Estimated by a model fitted to DFT

C15 YRh2(111) on a trigonal TiS2(0001) substrate / ML-r2SCAN+rVV10 (remark: this method failed a lab check: work of separation) / work of separation W_sep 2.34 J m-2
P-6m2 TaN(10-11) on P212121 BaGeO3(001) / ML-r2SCAN+rVV10 (remark: this method failed a lab check: work of separation) / work of separation W_sep 1.51 J m-2